| Compound | Functional | Remark | Estimated Tauc gap [eV] |
|---|---|---|---|
| amorphous Ge38Te44Se18 | ML-r2SCAN with HSE06's shift | a learned potential made the glass; this method failed a lab check | 0.60 |
| Bi2O3-TiO2 glass (molar ratio 49.3:50.7) | ML-r2SCAN with HSE06's shift | a learned potential made the glass; this method failed a lab check | 3.47 |
| La2O3-TiO2-ZrO2-Sc2O3 glass (molar ratio 32.2:33.6:26.6:7.7) | ML-r2SCAN with HSE06's shift | a learned potential made the glass; this method failed a lab check | 4.68 |
| Si0.93Ti0.07O1.71N0.19 glass | ML-r2SCAN with HSE06's shift | a learned potential made the glass; this method failed a lab check | 4.46 |
| a-Si-Mg-O-N (cation ratio Si:Mg = 71:29, N/(N+O) = 0.1) | ML-r2SCAN with HSE06's shift | a learned potential made the glass; this method failed a lab check | 5.95 |
| Te57In38Pb5 glass | ML-r2SCAN with HSE06's shift | a learned potential made the glass; this method failed a lab check | 0.86 |
| Hf0.76Ba0.18Nb0.06O1.69N0.11 glass | ML-r2SCAN with HSE06's shift | a learned potential made the glass; this method failed a lab check | 4.27 |
| Al2O3-P2O5-TiO2 glass (molar ratio 64.3:14.3:21.4) | ML-r2SCAN with HSE06's shift | a learned potential made the glass; this method failed a lab check | 4.36 |
| Se72Sb17Si11 glass | ML-r2SCAN with HSE06's shift | a learned potential made the glass; this method failed a lab check | 1.49 |
| Ta2O5-ZrO2-La2O3 glass (molar ratio 40.2:42.5:17.3) | ML-r2SCAN with HSE06's shift | a learned potential made the glass; this method failed a lab check | 4.91 |
| SrO-HfO2-Nb2O5 glass (molar ratio 47.9:45.7:6.4) | ML-r2SCAN with HSE06's shift | a learned potential made the glass; this method failed a lab check | 4.86 |
| Sb53S38Ga9 glass | ML-r2SCAN with HSE06's shift | a learned potential made the glass; this method failed a lab check | 0.52 |
| amorphous Al82La18 oxide | ML-r2SCAN with HSE06's shift | a learned potential made the glass; this method failed a lab check | 6.24 |
| amorphous Ge83Al17 oxynitride with 18% N | ML-r2SCAN with HSE06's shift | a learned potential made the glass; this method failed a lab check | 4.00 |
| amorphous Si44Ti32Mg24 oxide | ML-r2SCAN with HSE06's shift | a learned potential made the glass; this method failed a lab check | 4.49 |
| amorphous Fe66Zr34 oxynitride with 39% N | ML-r2SCAN with HSE06's shift | a learned potential made the glass; this method failed a lab check | 3.06 |